Values estimated by a neural network for materials that may not exist (not first-principles results)

H4I4NSm [#13] was studied in ML-r2SCAN meta-GGA (remark: without LO-TO splitting), where its highest Γ-point phonon frequency equals 3233 1/cm.
Within ML-r2SCAN meta-GGA, Li8O12PdPt3 [#147] (remark: without LO-TO splitting) is found to have a highest Γ-point phonon frequency of 647 1/cm.
Within ML-r2SCAN meta-GGA, Mg2MnTe2 [F-43m] (remark: without LO-TO splitting) is found to have a highest Γ-point phonon frequency of 261 1/cm.
Within ML-r2SCANh, BaO12Sr3Ti4 [#107] (remark: without LO-TO splitting) is found to have a highest Γ-point phonon frequency of 809 1/cm.
Within ML-r2SCAN+U, Cs2F6NaV [#12] (remark: without LO-TO splitting) is found to have a highest Γ-point phonon frequency of 533 1/cm.
Within ML-PBE0, YScO3 [R3c] (remark: without LO-TO splitting) is found to have a highest Γ-point phonon frequency of 653 1/cm.
C3Li4N2 [#123] was studied in ML-r2SCAN meta-GGA (remark: without LO-TO splitting), where its highest Γ-point phonon frequency equals 2244 1/cm.
Within ML-r2SCAN meta-GGA, O4SnSr2 [#55] (remark: without LO-TO splitting) is found to have a highest Γ-point phonon frequency of 587 1/cm.
Within ML-r2SCAN meta-GGA, CaSe4V2 [#12] (remark: without LO-TO splitting) is found to have a highest Γ-point phonon frequency of 290 1/cm.
C6Cs2FeKN6 [#14] was studied in ML-r2SCAN meta-GGA (remark: without LO-TO splitting), where its highest Γ-point phonon frequency equals 2200 1/cm.
LaPd2Pt2 [#139] was studied in ML-r2SCAN meta-GGA (remark: without LO-TO splitting), where its highest Γ-point phonon frequency equals 209 1/cm.
Within ML-r2SCAN+U, GdGeBO5 [P31] (remark: without LO-TO splitting) is found to have a highest Γ-point phonon frequency of 1082 1/cm.
ClDyF2 [#63] was studied in ML-r2SCAN meta-GGA (remark: without LO-TO splitting), where its highest Γ-point phonon frequency equals 455 1/cm.
AgInMg2Te4 [#121] was studied in ML-r2SCAN+rVV10 (remark: without LO-TO splitting), where its highest Γ-point phonon frequency equals 252 1/cm.
Within ML-r2SCAN+U, CoZrSbO6 [P42nm] (remark: without LO-TO splitting) is found to have a highest Γ-point phonon frequency of 789 1/cm.
Ca2Np2O7 [#74] was studied in ML-HSE06 hybrid DFT (remark: without LO-TO splitting), where its highest Γ-point phonon frequency equals 743 1/cm.
Within ML-r2SCAN+rVV10, Ag2Mn3Te4 [#72] (remark: without LO-TO splitting) is found to have a highest Γ-point phonon frequency of 208 1/cm.
Within ML-r2SCAN+rVV10, MgSe5Si2 [#51] (remark: without LO-TO splitting) is found to have a highest Γ-point phonon frequency of 512 1/cm.
Within ML-r2SCAN+rVV10, In2Se5 [#9] (remark: without LO-TO splitting) is found to have a highest Γ-point phonon frequency of 257 1/cm.
Within ML-r2SCAN meta-GGA, Ca2CuO6Ru [#146] (remark: without LO-TO splitting) is found to have a highest Γ-point phonon frequency of 663 1/cm.
Within ML-r2SCAN+rVV10, AuBaSbSr [#216] (remark: without LO-TO splitting) is found to have a highest Γ-point phonon frequency of 107 1/cm.
BLaO3 [#15] was studied in ML-r2SCAN meta-GGA (remark: without LO-TO splitting), where its highest Γ-point phonon frequency equals 1163 1/cm.
Within ML-r2SCAN+rVV10, C5H4HgN2O5 [#10] (remark: without LO-TO splitting) is found to have a highest Γ-point phonon frequency of 3469 1/cm.
Mg2CuIrS8 [Cmmm] was studied in ML-r2SCAN meta-GGA (remark: without LO-TO splitting), where its highest Γ-point phonon frequency equals 455 1/cm.